Estimates, from a fitted model

As for H9OsSb0.02N6.98Cl2, its ML-estimated band gap is 3.01 eV.

As for TbZn4P2, its ML-estimated thermal conductivity is 3.52 W/mK.

As for Sr6Li6CaSi5, its ML-estimated hardness is 2.23 gigapascals.

As for VHSe2 [P63/mmc, No. 194], its ML-estimated bulk modulus K is 45.6 GPa.